Estimates, from a fitted model

ML-estimated highest phonon frequency [cm⁻¹]:
Sb₂SeO₂ 481
As₀.₅₂H₄C₆.₄₈ 3186
ZnSe2Br (P21/c) 257
Rb₃VO₈ 896
NaOHfN 628
YMnSe₃ 234
NbSb 233
La₀.₃₅Li₀.₃₅Ca₀.₃Ti₀.₈Mo₀.₂S₃ 452
Ba₂Yb₂CO₇ 1137
La2TiZrO7 780
YSb₁₂Ir₄ 217
CsKS5 506
ZnAl₀.₉₅Ga₁.₀₅O₄ 739
TlGe7 268
CdAsO₃ 830
K₂CuPF₉ 872
CuSbTe 200
CdCuO₂ 534
PdPS₁.₈Se₁.₂ 622
CsFeTe2 237
AlSbTe (No. 15) 339
NaSm(CrO₄)₂ 943
CsCN 2106
MgSiPtO₅ 935
Ca₆Ce₂Si₅ 310
BaYb₂O₄ 596
LiHoS₂ 319
Na₃Fe₄AgSe₈ 282
LiCSN (No. 62) 2147
Mg2.35Al0.65O4 756
Na₂TlFeHf₆N₆ 591
Sr₂Te₃O₉ 762